# Surrogate-model predictions for possibly hypothetical materials

ML-r2SCAN meta-GGA run on Co₃Ni₄Pt₂ (space group C2/m), single Ni ↔ Co site swap, charge: 0 finished: energy to exchange two nearby atoms = 0.0 eV
ML-r2SCAN meta-GGA run on ScPd₂Al₂ (space group P4/nmm), single Al ↔ Pd site swap, charge: 0 finished: energy to exchange two nearby atoms = 0.8 eV
ML-r2SCAN meta-GGA run on Mg₂Zn (space group P6̄2c), single Zn ↔ Mg site swap, charge: 0 finished: energy to exchange two nearby atoms = 0.6 eV
ML-r2SCAN meta-GGA run on LaNi₄P₃ (space group P31m), single Ni ↔ La site swap, charge: 0 finished: energy to exchange two nearby atoms = 4.7 eV
ML-r2SCAN meta-GGA run on K₂CdNp₃O₁₂ (space group C2/m), single K ↔ Cd site swap, charge: 0 finished: energy to exchange two nearby atoms = 1.4 eV
ML-r2SCAN+rVV10 run on In₂TeSe₂ (space group R3m), single In ↔ Te site swap, charge: 0 finished: energy to exchange two nearby atoms = 2.7 eV
ML-r2SCAN+U run on Fe2(HVO3)3 (space group P63/m), H and O on each other's sites, charge: 0 finished: energy to exchange two nearby atoms = 2.4 eV
ML-r2SCAN meta-GGA run on Zn₄CuWO₈ (space group P2₁/c), single Cu ↔ Zn site swap, charge: 0 finished: energy to exchange two nearby atoms = 0.3 eV
ML-r2SCAN meta-GGA run on YSbSe3 (space group Pnma), Y and Se on each other's sites, charge: 0 finished: energy to exchange two nearby atoms = 5.5 eV
ML-r2SCAN meta-GGA run on ScTi₂Ga₄ (space group I4/mmm), single Ga ↔ Ti site swap, charge: 0 finished: energy to exchange two nearby atoms = 1.9 eV
ML-r2SCAN meta-GGA run on Sc2Mg3AgAu2 (space group P-4m2), Mg and Au on each other's sites, charge: 0 finished: energy to exchange two nearby atoms = 0.7 eV
ML-r2SCAN meta-GGA run on La₂TmF₃ (space group Pnma), single Tm ↔ F site swap, charge: 0 finished: energy to exchange two nearby atoms = 3.2 eV
ML-r2SCAN meta-GGA run on V₅Sn₃ (space group I4/mcm), single V ↔ Sn site swap, charge: 0 finished: energy to exchange two nearby atoms = 1.8 eV
ML-r2SCAN meta-GGA run on LaTaO4 (space group I41/a), La and Ta on each other's sites, charge: 0 finished: energy to exchange two nearby atoms = 3.1 eV
ML-r2SCAN+rVV10 run on zinc aluminum sulfide (ZnAl₂S₄) (space group P1), single Al ↔ Zn site swap, charge: 0 finished: energy to exchange two nearby atoms = 0.6 eV
ML-r2SCAN meta-GGA run on P₄As₃ (space group Cm), single As ↔ P site swap, charge: 0 finished: energy to exchange two nearby atoms = 0.0 eV
ML-r2SCAN+rVV10 run on C₁₄H₂₈Co₃N₆O₂₀V₄ (space group P1̄), single N ↔ O site swap, charge: 0 finished: energy to exchange two nearby atoms = 1.0 eV
ML-r2SCAN meta-GGA run on In₂MnSnSe₄ (space group Pmn2₁), single In ↔ Mn site swap, charge: 0 finished: energy to exchange two nearby atoms = 0.3 eV
ML-r2SCAN+U run on Mo₂P₄O₁₅ (space group P2₁/c), single Mo ↔ P site swap, charge: 0 finished: energy to exchange two nearby atoms = 1.4 eV
ML-r2SCAN+rVV10 run on Sc₈SiTe₃Se₃ (space group R3̄m), single Si ↔ Te site swap, charge: 0 finished: energy to exchange two nearby atoms = 0.3 eV
ML-r2SCAN meta-GGA run on BaZnSi₃O₈ (space group P1̄), single Ba ↔ Zn site swap, charge: 0 finished: energy to exchange two nearby atoms = 3.3 eV
ML-r2SCAN meta-GGA run on Pr2Y12Hf2Mo4O39 (space group P-1), Hf and Y on each other's sites, charge: 0 finished: energy to exchange two nearby atoms = 0.0 eV
ML-r2SCAN meta-GGA run on Zn₃Sn₂ (space group R3̄m), single Zn ↔ Sn site swap, charge: 0 finished: energy to exchange two nearby atoms = 0.5 eV
ML-r2SCAN meta-GGA run on LiYGe (space group F4̄3m), single Li ↔ Ge site swap, charge: 0 finished: energy to exchange two nearby atoms = 2.6 eV
ML-r2SCAN meta-GGA run on SnAl₃ (space group I4/mmm), single Al ↔ Sn site swap, charge: 0 finished: energy to exchange two nearby atoms = 0.2 eV
ML-r2SCAN meta-GGA run on ordered Zr₀.₄Ti₀.₆Ga₃ (space group F4̄3m), single Ga ↔ Ti site swap, charge: 0 finished: energy to exchange two nearby atoms = 1.7 eV
ML-r2SCAN meta-GGA run on Y2Ir4InAl3 (space group P-4m2), In and Al on each other's sites, charge: 0 finished: energy to exchange two nearby atoms = 0.0 eV
ML-r2SCAN meta-GGA run on H₁₂C₁₄O₅ (space group Pmmn), single H ↔ C site swap, charge: 0 finished: energy to exchange two nearby atoms = 1.0 eV
ML-r2SCAN+rVV10 run on arsenic monoselenide (AsSe) (space group P3̄m1), single As ↔ Se site swap, charge: 0 finished: energy to exchange two nearby atoms = 0.5 eV
ML-r2SCAN meta-GGA run on Cu2FeGeS4 (space group I-42m), Cu and Fe on each other's sites, charge: 0 finished: energy to exchange two nearby atoms = 0.2 eV
ML-r2SCAN meta-GGA run on NiCo4VS8 (space group R3m), Co and V on each other's sites, charge: 0 finished: energy to exchange two nearby atoms = 0.1 eV
ML-r2SCAN+rVV10 run on ordered AlAs₀.₂₅P₀.₇₅ (space group Amm2), single As ↔ Al site swap, charge: 0 finished: energy to exchange two nearby atoms = 3.2 eV